Surrogate-model predictions

crystal & case & functional & remark & (+1/0) donor level above the valence band [eV] \\
\hline
monoclinic HfO2 & Lu dopant on a Hf site adjacent to a Sn dopant on a Hf site & ML-HSE06 & shallow levels aren't counted & 0.24 \\